Formula; Symmetry; Theory; Shear modulus [GPa]
LiGa5S8; P-42m; ML-r²SCAN; 25
W2Ni9Ge; P4/mmm; ML-r²SCAN; 93